# Predictions of a model fitted to DFT for possibly hypothetical materials (not first-principles results)

[ML-r2SCAN+rVV10] WNH glass (atomic ratio W:N:H = 30:10:60, 2.732 g/cc) (remark: a learned potential made the glass): formation energy E_f = 0.20 eV atom⁻¹